Estimated by a model fitted to DFT

the fcc Rh(110)/cubic TiW(111) [bcc (111)] interface was studied in estimated r2SCAN+rVV10, where its work of separation W_sep equals 6.8 J/m2.
the cubic ZrO2(111)/enargite Cu3AsS4(010) interface was studied in estimated r2SCAN+rVV10, where its work of separation W_sep equals 0.7 J/m2.